Estimates for ideal, clean interfaces

[estimated r2SCAN+rVV10] Ir(111) deposited on Ta2O5(100) (remark: this method failed a lab check: a work of adhesion's change between two substrates): W_sep = 1.11 J m⁻²
[estimated r2SCAN+rVV10] cubic Li(110)/hexagonal MoTe2(0001) interface (remark: this method failed a lab check: work of separation): W_sep = 0.85 J m⁻²
[estimated r2SCAN+rVV10] Pt3Sn(111) deposited on Li2CO3(001) (remark: this method failed a lab check: a work of adhesion's change between two substrates): W_sep = 0.45 J m⁻²
[estimated r2SCAN+rVV10] hexagonal YB2(11-20)/cubic BP(110) interface (remark: this method failed a lab check: work of separation): W_sep = 2.28 J m⁻²